Values estimated by a neural network for materials that may not exist (not calculations)

At the ML-r2SCAN meta-GGA level, NbTiCaTlO₆ (space group R3, No. 146) shows a mean phonon frequency of 315 cm-1.
According to ML-r2SCAN meta-GGA, LuNiGe2 (space group Immm) has a mean phonon frequency of 159 cm-1.
At the ML-r2SCAN meta-GGA level, IrBaNa₂F₇ (space group Pnma, No. 62) shows a mean phonon frequency of 241 cm-1.
At the ML-r2SCAN meta-GGA level, Ba7Sr4Si3Ag6Pd (space group I4mm) shows a mean phonon frequency of 92 cm-1.
According to ML-r2SCAN meta-GGA, Rh₂Mo₃Ti₃Ba₆S₁₀ (space group R-3, No. 148) has a mean phonon frequency of 183 cm-1.
According to ML-r2SCAN meta-GGA, Mn₂Nb₄C (space group Fd-3m, No. 227) has a mean phonon frequency of 240 cm-1.
At the ML-r2SCAN meta-GGA level, Sc3PS2 (space group P-3m1) shows a mean phonon frequency of 231 cm-1.
At the ML-r2SCAN meta-GGA level, Be₃SeS₂ (space group Cc, No. 9) shows a mean phonon frequency of 377 cm-1.
According to ML-r²SCAN+U+rVV10, ZnB₂F₈ (space group C2/c, No. 15) has a mean phonon frequency of 454 cm-1.
At the ML-r2SCAN meta-GGA level, SeO3 (space group Pnna) shows a mean phonon frequency of 434 cm-1.
According to ML-r²SCAN+rVV10, Sc₂Mg₃Se₆ (space group R3, No. 146) has a mean phonon frequency of 174 cm-1.
At the ML-r²SCAN+rVV10 level, GdNaTe₂ (space group R-3m, No. 166) shows a mean phonon frequency of 104 cm-1.
According to ML-r2SCAN meta-GGA, ScAcO₃ (space group Imma, No. 74) has a mean phonon frequency of 301 cm-1.
According to ML-r2SCAN meta-GGA, MgAsTeO6 (space group P-31c) has a mean phonon frequency of 396 cm-1.
According to ML-r²SCAN+U, BaLa2NiO5 (space group Immm) has a mean phonon frequency of 250 cm-1.
At the ML-r2SCAN meta-GGA level, Ti2AlN (space group P63/mmc) shows a mean phonon frequency of 346 cm-1.